Machine-learning estimates, not calculations

crystal	space group	case	functional	remark	result
HfO2	Pca21	I on O's site next to N on O's site	ML-predicted HSE06	shallow levels aren't counted	E(2−/0) - E_VBM 5.25 eV
4H-SiC	P63mc	Ag on Si's site next to interstitial N	ML-predicted HSE06	shallow levels aren't counted	E(2−/−) - E_VBM 1.97 eV